Estimated by a model fitted to DFT

## Pm-3m LaSn3(111) on Pnma HfSi(001)
ML-predicted r2SCAN+rVV10 results
work of interfacial separation: 1.82 J/m2